Calculated results with some random noise added

{"formula": "4H-SiC", "sg": "P63mc", "case": "1NN complex of a vacancy on the Si sublattice with the C-on-Si substitution", "xc": "approximate HSE06", "remark": "C_Si–v_Si can rearrange into a lower defect", "ε(0/-1) measured down from the conduction band edge [eV]": 1.86}